Neural-network predictions for possibly hypothetical materials (not first-principles results):

Ag₂In₂Te₃S (C2) by ML-r2SCAN+rVV10 -> longitudinal sound velocity 3.35 km s⁻¹